Learned estimates of DFT results for known or invented materials.

We ran ML-PBEsol on the (211) surface of Ac<sub>2</sub>PdGe<sub>2</sub> (P4/mbm) and found that its E<sub>surf</sub> is 0.94 J/m^2.
When the (221) surface of Dy<sub>3</sub>Ga<sub>8</sub> (C2/m) is calculated with ML-r2SCAN, the E<sub>surf</sub> is 0.98 J/m^2.
We ran ML-r2SCAN on Pd2TeSe2 (R-3m) and found that its formation enthalpy is -0.27 eV/atom.
We ran ML-r2SCAN on Cu<sub>5</sub>InSi (P4/mmm) and found that its modulus of rigidity is 43.3 GPa.
When monolayer MoSi2N4 on 1T-TaS2 is calculated with ML-r2SCAN+rVV10 with HSE06 band edges (remark: this method failed a lab check), the electron Schottky barrier is 1.60 eV.
We ran ML-DD-RSH-CAM on Pd substituting for Sc in Ba<sub>2</sub>Sc<sub>6</sub>O<sub>11</sub> (Pnnm) (remark: further charges may be stable) and found that its ε(1+/0) − E<sub>v</sub> is 2.09 eV.
When Mn<sub>3</sub>Mg on an a-SiO<sub>2</sub> substrate is calculated with ML-r2SCAN (remark: a learned potential made the glass), the unrelaxed work of separation is 1.17 J/m^2.
When Na<sub>2</sub>Mo<sub>3</sub>O<sub>10</sub> (C2/c) is calculated with ML-r2SCAN, the bulk modulus K is 31.3 GPa.
When Cr substituting for As in Ti<sub>2</sub>RhIrAs<sub>2</sub> (Pm) (growth conditions most conducive to defect formation) is calculated with ML-r2SCAN with HSE06 band edges (remark: further charges may be stable), the midgap formation energy is 1.61 eV.
We ran an ML model of a dielectric-dependent hybrid + SOC on the interface of β-AlGaO<sub>3</sub> with β-Al<sub>0.5</sub>In<sub>0.5</sub>GaO<sub>3</sub>, coherently strained to (010)-oriented β-In<sub>0.25</sub>Ga<sub>1.75</sub>O<sub>3</sub> (remark: this method failed a lab check) and found that its ΔE<sub>c</sub> (β-Al<sub>0.5</sub>In<sub>0.5</sub>GaO<sub>3</sub> relative to β-AlGaO<sub>3</sub>) is -1.06 eV.
We ran ML-r2SCAN on SrLiErTe<sub>3</sub> (P2<sub>1</sub>/m) (remark: 4f levels left out) and found that its predicted bandgap is 1.32 eV.
When Co<sub>3</sub>C<sub>2</sub> (P-6) is calculated with ML-PBEsol, the bulk modulus K is 303 GPa.
We ran ML-HSE06 on BaZnCa<sub>2</sub>(BO<sub>3</sub>)<sub>2</sub>F<sub>2</sub> (P-3) and found that its static relative permittivity is 11.7.
We ran ML-r2SCAN+rVV10 on UO<sub>2</sub>(OH)<sub>2</sub> (Cmce) and found that its bulk modulus K is 71 GPa.
When SrPd<sub>3</sub>O<sub>4</sub> (Pm-3n) is calculated with ML-r2SCAN (remark: without LO-TO splitting), the ω<sub>max</sub>(Γ) is 541 cm⁻¹.
When Ba<sub>2</sub>Ga<sub>4</sub>Re<sub>2</sub>O<sub>15</sub> (Pbam) is calculated with ML-r2SCAN, the isotopically pure average lattice thermal conductivity at room temperature (r2SCAN, BTE) is 1.92 W m-1 K-1.
When Nb3Pt on Si(001), with segregated In is calculated with ML-r2SCAN, the interfacial energy is 0.63 J/m^2.
We ran ML-HSE06 on NpTl<sub>3</sub>CuBr<sub>4</sub>O<sub>4</sub> (P2<sub>1</sub>/m) and found that its predicted bandgap is 1.80 eV.
We ran ML-r2SCAN+rVV10 with HSE06 band edges on the TiN(100)/ML ZrNCl junction (remark: this method failed a lab check) and found that its electron Schottky barrier is -0.04 eV.
We ran ML-PBEsol on Sc<sub>2</sub>IrAgGa<sub>4</sub> (Fmm2) and found that its bulk modulus K is 114 GPa.
When the interface of PbSn<sub>0.5</sub>Ti<sub>0.5</sub>O<sub>3</sub> with Ba<sub>0.5</sub>Sr<sub>0.5</sub>TiO<sub>3</sub>, coherently strained to (001)-oriented SrTiO<sub>3</sub> is calculated with an ML model of a dielectric-dependent hybrid + SOC (remark: this method failed a lab check), the ΔE<sub>c</sub> (Ba<sub>0.5</sub>Sr<sub>0.5</sub>TiO<sub>3</sub> relative to PbSn<sub>0.5</sub>Ti<sub>0.5</sub>O<sub>3</sub>) is -0.43 eV.
When ZrNi2Ga on AlGaSb2(001) is calculated with ML-r2SCAN, the interfacial energy is 0.47 J/m^2.
When a dilute Al solute in Mn (Fm-3m) is calculated with ML-r2SCAN, the impurity solution energy relative to its pure element is -0.75 eV.
When amorphous Sb86Ti14 oxynitride with 17% N is calculated with ML-r2SCAN (remark: a learned potential made the glass), the ε<sub>s</sub> is 25.1.
We ran ML-r2SCAN, without spin-orbit coupling, over all directions on Eu<sub>2</sub>BiTe<sub>4</sub>SO<sub>12</sub> (P2<sub>1</sub>/c) and found that its effective mass of electrons is 1.91 m_e.
When In substituting for Sn in BeSnAsP (I2<sub>1</sub>2<sub>1</sub>2<sub>1</sub>) is calculated with ML-DD-RSH-CAM (remark: further charges may be stable), the ε(0/1-) − E<sub>v</sub> is 0.01 eV.
When CaYNiF7 (P63mc) is calculated with ML-HSE06, the high-frequency dielectric constant ε<sub>∞</sub> is 2.16.
We ran ML-r2SCAN+rVV10 on LaScSn2Bi2 (P-1) and found that its modulus of rigidity is 31.1 GPa.
We ran ML-r2SCAN on KRbGd2Si2O8 (Pnma) and found that its hole effective mass m<sub>p</sub>* is 7.6 m_e.
When F on Cl's site in K2CuCl2F2 (Cmce) (in the growth that favours it most) is calculated with ML-r2SCAN with HSE06 band edges (remark: further charges may be stable), the midgap formation energy is 0.38 eV.
We ran ML-r2SCAN+rVV10 with HSE06 band edges on R-3m CsICl<sub>2</sub>(01-12) on a R-3m CuCrO<sub>2</sub>(1-102) substrate and found that its ΔE<sub>v</sub> (CsICl<sub>2</sub> relative to CuCrO<sub>2</sub>) is -0.72 eV.
We ran ML-r2SCAN on ScMn2Co2Ni12 (Pm) and found that its bulk modulus K is 185 GPa.